Estimates for ideal, clean interfaces

{"compound": "silicon diselenide (110) on top of BaCu2O2(001)", "method": "ML-predicted r2SCAN+rVV10", "work per unit area to separate the interface into two free surfaces [J m⁻²]": 0.69}
{"compound": "bismuth(0001) on alumina(01−12) (corundum type)", "method": "ML-predicted r2SCAN+rVV10", "remark": "this method failed a lab check: a work of adhesion's change between two substrates", "reversible work per unit area to separate the interface into two free surfaces [J m⁻²]": 0.36}
{"compound": "ditantalum boride (101) on top of calcium iodide (0001)", "method": "ML-predicted r2SCAN+rVV10", "remark": "this method failed a lab check: work of separation", "work per unit area to separate the interface into two free surfaces [J m⁻²]": 0.44}
{"compound": "Pm-3m Fe4N(100) on P6/mmm VB2(10-12)", "method": "ML-predicted r2SCAN+rVV10", "work per unit area to separate the interface into two free surfaces [J m⁻²]": 5.54}
{"compound": "Y2BiO2(103) on top of dysprosium dihydride (110)", "method": "ML-predicted r2SCAN+rVV10", "work per unit area to separate the interface into two free surfaces [J m⁻²]": 1.18}
{"compound": "barium triselenide (100) on top of gallium antimonide (111)A", "method": "ML-predicted r2SCAN+rVV10", "work per unit area to separate the interface into two free surfaces [J m⁻²]": 1.29}
{"compound": "ErMg(110) on top of dicobalt boride (101)", "method": "ML-predicted r2SCAN+rVV10", "work per unit area to separate the interface into two free surfaces [J m⁻²]": 3.57}
{"compound": "I-4 Cu2ZnSnSe4(001) on P4/nmm CaHBr(001)", "method": "ML-predicted r2SCAN+rVV10", "work per unit area to separate the interface into two free surfaces [J m⁻²]": 0.34}